Surrogate-model predictions

formula  functional  remark  result
Cmcm YGe(010) on I-42d MgSiAs₂(110)  estimated r²SCAN+rVV10  this method failed a lab check: work of separation  work of separation (WoS) 1.53 J m⁻²
Ca(001)/Sr-terminated cubic perovskite-structured SrVO₃(001)  estimated r²SCAN+rVV10  this method has passed no lab check, and failed one on pairs that react  interfacial cleavage energy 0.85 J m⁻²
P4/mmm BaNb₄O₆(001) on P-62m SrAs(10-10)  estimated r²SCAN+rVV10  this method failed a lab check: work of separation  work of separation (WoS) 1.3 J m⁻²
Im-3m Cs(100) on R-3m CuGaO₂(01-12)  estimated r²SCAN+rVV10  this method failed a lab check: work of separation  work of separation (WoS) 0.68 J m⁻²